Machine-learning estimates, not calculations

* NbAu$_2$(10-10) [P6/mmm]/Rh(111) [Fm-3m] junction: ML-r2SCAN+rVV10 work of separation 5.4 J/m²
* WSi$_2$(110) [I4/mmm]/Ag(111) [Fm-3m] junction: ML-r2SCAN+rVV10 work of separation 2.3 J/m²
* PdGe(101) [Pnma]/TiNiSn(110) [F-43m] junction: ML-r2SCAN+rVV10 (remark: this method failed a lab check: work of separation) work of separation 2.8 J/m²
* ZrRu(110) [Pm-3m]/BaNb$_4$O$_6$(001) [P4/mmm] junction: ML-r2SCAN+rVV10 work of separation 2 J/m²
* Cu$_3$Sn(021) [Pmmn]/VNi$_3$(101) [I4/mmm] junction: ML-r2SCAN+rVV10 work of separation 3.8 J/m²
* P63/mmc Zr(0001) on Pm-3m TmIn3(110): ML-r2SCAN+rVV10 work of separation 2.7 J/m²
* V$_3$B$_2$(100) [P4/mbm]/YCu$_5$(11-21) [P6/mmm] junction: ML-r2SCAN+rVV10 work of separation 3.8 J/m²
* La(001) on a VB(111) substrate: ML-r2SCAN+rVV10 (remark: this method has passed no lab check, and failed one on pairs that react) work of separation 2.9 J/m²
* Fm-3m NdSb(100) on R-3m As(0001): ML-r2SCAN+rVV10 work of separation 0.5 J/m²
* Hf$_2$S(10-12) [P6$_3$/mmc]/RbTmO$_2$(10-11) [R-3m] junction: ML-r2SCAN+rVV10 (remark: this method failed a lab check: work of separation) work of separation 1.8 J/m²
* Ni$_3$Si(100) [Pm-3m]/HfZrO$_4$(101) [P-1] [baddeleyite (-101)] junction: ML-r2SCAN+rVV10 (remark: this method failed a lab check: work of separation) work of separation 1.8 J/m²
* SrMg$_2$N$_2$(0001) [P-3m1]/BaAgSb(0001) [P6$_3$/mmc] junction: ML-r2SCAN+rVV10 work of separation 0.4 J/m²
* TiIr$_3$(100) [Pm-3m]/ZnAs(001) [Pbca] junction: ML-r2SCAN+rVV10 (remark: this method failed a lab check: work of separation) work of separation 3.3 J/m²
* FeNi$_3$(100) [Pm-3m]/SnO$_2$(100) [P4$_2$/mnm] junction: ML-r2SCAN+rVV10 (remark: this method failed a lab check: work of separation) work of separation 2.6 J/m²
* Y$_5$Ge$_3$(0001) [P6$_3$/mcm]/GaSb(111)B [F-43m] junction: ML-r2SCAN+rVV10 (remark: this method failed a lab check: work of separation) work of separation 2.1 J/m²
* Pd(110) [Fm-3m]/AgCoO$_2$(0001) [P6$_3$/mmc] junction: ML-r2SCAN+rVV10 (remark: this method failed a lab check: work of separation) work of separation 2.8 J/m²
* TaN(100) [Fm-3m]/SrMg$_2$N$_2$(10-11) [P-3m1] junction: ML-r2SCAN+rVV10 (remark: this method failed a lab check: work of separation) work of separation 1.4 J/m²
* LiF(100) [Fm-3m]/Li$_3$Sb(100) [Fm-3m] junction: ML-r2SCAN+rVV10 work of separation 0.5 J/m²
* Pt(001) on an AlPO$_4$(10−12) substrate: ML-r2SCAN+rVV10 (remark: this method failed a lab check: a work of adhesion's change between two substrates) work of separation 0.7 J/m²
* Ta(100) [Im-3m]/TlI(010) [Cmcm] junction: ML-r2SCAN+rVV10 (remark: this method failed a lab check: work of separation) work of separation 1.2 J/m²
* Immm V3B4(001) on I-42d SiO2(001): ML-r2SCAN+rVV10 (remark: this method failed a lab check: work of separation) work of separation 2.3 J/m²
* ThGe(100) [Fm-3m]/Nb$_5$Se$_4$(110) [I4/m] junction: ML-r2SCAN+rVV10 work of separation 1.3 J/m²
* TiAl$_3$(101) [I4/mmm]/SiO$_2$(100) [I-42d] junction: ML-r2SCAN+rVV10 (remark: this method failed a lab check: work of separation) work of separation 2.5 J/m²
* HfW$_2$(100) [Fd-3m]/Rh(100) [Fm-3m] junction: ML-r2SCAN+rVV10 work of separation 6.1 J/m²